Rough figures, taken from calculations and perturbed at random

{"formula": "HfO2", "sg": "Pca21", "case": "N on O's site next to N on O's site", "xc": "approximate HSE", "E_bind (positive = bound) for Fermi energy at mid-gap [eV]": -0.27}
{"formula": "monoclinic zirconium oxide", "sg": "P2₁/c", "case": "complex of an Al substitutional on Zr and a Mg substitutional on Zr", "xc": "approximate HSE", "remark": "the host may rearrange around Al_Zr–Mg_Zr(+1); the host may rearrange around Mg_Zr(+1)", "E_bind (positive = bound) for (Al_Zr–Mg_Zr) (q = +1) from Al_Zr (q = 0) + Mg_Zr (q = +1) [eV]": 1.14}
{"formula": "α-aluminium oxide", "sg": "R3̄c", "case": "complex of a C substitutional on Al and a H interstitial", "xc": "approximate HSE", "E_bind (positive = bound) for neutral pair from neutral constituents [eV]": 5.1}
{"formula": "wurtzite GaN", "sg": "P63mc", "case": "Li on Ga's site next to interstitial H", "xc": "approximate HSE", "E_bind (positive = bound) for Fermi energy at mid-gap [eV]": 3.01}
{"formula": "4H-carborundum", "sg": "P6₃mc", "case": "complex of an Al substitutional on Si and an Al substitutional on Si", "xc": "approximate HSE", "E_bind (positive = bound) for (Al_Si–Al_Si) (q = -2) from Al_Si (q = -1) + Al_Si (q = -1) [eV]": -0.65}